Approximate values from a learned model for real and hypothetical materials (not first-principles results)

ML-r2SCAN with HSE06 band edges predicts that TiSi2 in contact with β-Ga2O3 (100) (remark: this method failed a lab check) has an electron barrier of 0.19 eV.

ML-r2SCAN with HSE06 band edges gives FeB4 on AlGaN2(000-1) (remark: this method failed a lab check) an electron barrier of 1.07 eV.

ML-r2SCAN with HSE06 band edges gives Cu3Se2 in contact with Ga2AsSb (001) (remark: this method failed a lab check) an electron barrier of 0.26 eV.

ML-r2SCAN with HSE06 band edges gives ErAu2 on SiGe(110) (remark: this method failed a lab check; 4f levels left out) an electron barrier of 0.66 eV.

ML-r2SCAN with HSE06 band edges gives YCu2 in contact with Si (111) (remark: this method failed a lab check) an electron barrier of 0.30 eV.

ML-r2SCAN with HSE06 band edges predicts that HfRu in contact with CdTe (110) (remark: this method failed a lab check) has an electron barrier of 0.02 eV.

ML-r2SCAN with HSE06 band edges gives YPb3 on 3C-SiC(110) (remark: this method failed a lab check) an electron barrier of 0.64 eV.

ML-r2SCAN with HSE06 band edges predicts that Pt7Cu in contact with AlN (10-10) (remark: this method failed a lab check) has an electron barrier of 3.36 eV.

ML-r2SCAN with HSE06 band edges predicts that Ni2In in contact with c-BN (110) (remark: this method failed a lab check) has an electron barrier of 2.67 eV.

ML-r2SCAN with HSE06 band edges gives PdTe2 in contact with CdSe (0001) (remark: this method failed a lab check) an electron barrier of 0.18 eV.

ML-r2SCAN with HSE06 band edges gives ScCu2Ga in contact with α-Ga2O3 (0001) (remark: this method failed a lab check) an electron barrier of 0.04 eV.

ML-r2SCAN with HSE06 band edges predicts that RhSn2 in contact with CdZnTe2 (110) (remark: this method failed a lab check) has an electron barrier of 0.69 eV.